A fitted model's guesses for real and hypothetical materials (not first-principles results):

Compound & Space group & Case & Method & Remark & Result \\
\hline
La4SiBi2Te3 & No. 123 & - & ML-r2SCAN+rVV10 & - & bare plasma frequency ωpl 3.1 eV \\
amorphous Fe45Hf14Ta19W22 & - & - & ML-r2SCAN & a learned potential made the glass & formation energy E_f 0.2 eV atom⁻¹ \\
CuAgAuIn & F-43m & Au and In on each other's sites, charge: 0 & ML-r2SCAN & - & close anti-site pair energy 0.3 eV \\
Sc3GaS2 & No. 164 & (01-12) face & ML-RPBE & - & hydrogen adsorption energy calculated with the RPBE functional -0.3 eV \\
La3Ru5O8I4Cl4 & Cmm2 & - & ML-r2SCAN+rVV10 & - & G 28 GPa \\
Rh3Tc on amorphous ZrO2 & - & - & ML-r2SCAN & a learned potential made the glass; this method failed a lab check & WF_eff 4.6 eV \\
Cr(110) deposited on zinc blende-type SiC(110) & - & - & ML-r2SCAN+rVV10 with HSE06 band edges & - & Schottky barrier height for electrons 0.5 eV \\
RbCsSn2O3 & R-3m & - & ML-HSE06 with spin-orbit coupling where it matters, averaged at 300 K, over all directions & - & HSE06 mean hole effective mass mh* 0.29 m_e \\